The numbers that follow are not calculations or measurements: all are machine-learned estimates of what the specified method would give. Some random noise has been added.

We report the surrogate HSE06 neutral-interstitial binding energy for the complex formed when a single B interstitial joins a single Sb2V defect in germanium as 4.7 eV.
For Ca(111) in contact with N-ended ε-Fe2N-type Ta2N(11-21) across an interface containing 1.4e15 atoms/cm² of B (remark: not checked against measurements), surrogate r2SCAN gives the film-substrate work of separation (including relaxation, with the impurity remaining on the surface where it is more stable) as 1.6 J/m2.
Our surrogate r2SCAN estimate of the bulk-to-interface transfer energy (dopant energy at the best interface site minus that in the semiconductor) for Bi occupying one Si site at the plane of contact between V and SiGe(110) (remark: an idealized interface) is -0.8 eV.
What does surrogate r2SCAN give for the relaxed film-substrate work of separation of Ag(001) on delafossite-type PdCoO2(01-12) with 0.80 ML of B trapped beneath the film (remark: not checked against measurements)? 0.27 J/m².
The interfacial segregation energy for As substituting for Ge at the plane of contact between HfSi2 and Ge(110) (remark: an idealized interface), according to surrogate r2SCAN, is -1.3 eV.
The surrogate HSE06 number for the neutral-state binding energy of Cr at an interstitial site paired with a single O vacancy at nearest-neighbour distance in ZnO (P63mc) is 1.3 eV.
In the surrogate r2SCAN description of an extra S atom between lattice sites in the interfacial region of Sr/Ge(111) (remark: an idealized interface), the best-site segregation energy is -3.76 eV.
Modelling Zr at an interstitial site held at a vacancy decorated with two Ga on adjacent substitutional sites in germanium (remark: all defects neutral) with surrogate HSE06, one finds that the binding energy of the added interstitial is about 2.7 eV.
Question: For interstitial Cu directly beside an interstitial Mn atom in Al2O3 (R-3c), what is the binding energy (neutral pair relative to its separate neutral parts, positive if bound) in surrogate HSE06? Answer: 0.0 eV.
